Estimated by a model fitted to DFT

Calculations on cubic Pd₁₃Te₃ (100)/cubic zinc telluride (100) with ML-estimated r2SCAN+rVV10 (remark: this method failed a lab check: work of separation) yield an interfacial work of separation of 1.57 J m-2.

With ML-estimated r2SCAN+rVV10, we obtain for tetragonal KAgO (110)/monoclinic ditellurium pentoxide (001) an interfacial work of separation of 0.44 J m-2.

Calculations on cubic lanthanum dihydride (110)/tetragonal diplatinum silicide (100) with ML-estimated r2SCAN+rVV10 yield an interfacial work of separation of 1.96 J m-2.

Calculations on the tungsten monoboride (112) (α-MoB structure)/silver (001) interface with ML-estimated r2SCAN+rVV10 (remark: this method has passed no lab check, and failed one on pairs that react) yield an interfacial work of separation of 2.3 J m-2.

Calculations on cubic palladium (110)/rhombohedral sodium yttrium sulfide (0001) with ML-estimated r2SCAN+rVV10 (remark: this method failed a lab check: work of separation) yield an interfacial work of separation of 0.98 J m-2.

With ML-estimated r2SCAN+rVV10, we obtain for hexagonal hafnium diboride (0001)/cubic zinc selenide (111)B (remark: this method failed a lab check: work of separation) an interfacial work of separation of 2.9 J m-2.

Calculations on cubic palladium diarsenide (100)/cubic PrCd (100) with ML-estimated r2SCAN+rVV10 yield an interfacial work of separation of 2.77 J m-2.

Calculations on cubic gold (100)/hexagonal cadmium sulfide (101̄0) with ML-estimated r2SCAN+rVV10 (remark: this method failed a lab check: work of separation) yield an interfacial work of separation of 1.05 J m-2.